Estimated by a model fitted to DFT

crystal  symmetry  case  functional  remark  result
cubic silicon  Fd-3m, #227  vacancy-mediated vanadium diffusion on the silicon sublattice, diamond-cubic, -1 charge state  ML-estimated r2SCAN  -  migration barrier 1.79 eV
Cu2O  Pn-3m  single Te atom replacing O adjacent to C substituting for O  ML-predicted HSE06  shallow levels aren't counted  E(+1/0) − E_VBM 0.7 eV
Al2O3  R-3c  Te interstitial in the 0 charge state, corundum  ML-predicted r2SCAN  -  migration barrier 1.55 eV
hafnon, HfSiO4  -  Be_Si-Ga_Si pair  ML-HSE06  shallow levels aren't counted  transition level for -2/-3 relative to the VBM 2.24 eV
wurtzite AlN  -  Lu on the Al sublattice next to Ti on the Al sublattice  surrogate HSE06  -  charge-conserving binding energy for Lu_Al(0) + Ti_Al(0) → Lu_Al–Ti_Al(0) 0.15 eV
zinc-blende GaAs  -  Ta_Ga substitution paired with Te in place of one As atom  ML-estimated HSE06  -  complex binding energy for total charge +3 -0.75 eV
cubic BN  -  Au_int with charge +1  surrogate r2SCAN  -  hopping barrier for long-range diffusion 1.67 eV
fcc Au  -  Zr(Au) diffusing via V(Au)  ML-predicted r2SCAN  -  energy barrier for diffusion (excluding formation) 1.03 eV